Properties predicted by machine learning

ML-DFT-HSE06 predicts that Cs2OsCl6 (I4/mmm) has a high-frequency relative permittivity of 3.2. ML-DFT-HSE06 predicts that Rb2Ge2Se5 (#215) has a high-frequency relative permittivity of 4.2. ML-DFT-HSE06 predicts that BaHg2O2 (#40) has a high-frequency relative permittivity of 5.2. ML-r²SCAN and r²SCAN+rVV10 predicts that Co(IO3)2 (#4) has a high-frequency relative permittivity of 4.2. ML-DFT-HSE06 predicts that Ba3Lu4O9 (#9) has a high-frequency relative permittivity of 3.8. ML-DFT-r2SCAN predicts that MgSeO4 (P21/c) has a r2SCAN high-frequency relative permittivity of 2.8. ML-DFT-HSE06 gives Sr3CaTe4 (#65) a high-frequency relative permittivity of 5.4. ML-DFT-HSE06 gives TaSbO4 (Pnna) a high-frequency relative permittivity of 4.9. ML-DFT-r2SCAN gives BiSc3S6 (#11) a r2SCAN high-frequency relative permittivity of 9. ML-DFT-r2SCAN gives Ca2VO3 (#164) a r2SCAN high-frequency relative permittivity of 4.5. ML-DFT-r2SCAN gives RbNaAgSeCl (#36) a r2SCAN high-frequency relative permittivity of 4.3. ML-DFT-HSE06 predicts that Ca2MgAsP (#36) has a high-frequency relative permittivity of 7.3.